Al<sub>2</sub>Sr<sub>2</sub>Ba<sub>2</sub>Si<sub>2</sub>O<sub>11</sub> (space group I4/mcm) by ML-r2SCAN meta-GGA => shear modulus G 75 GPa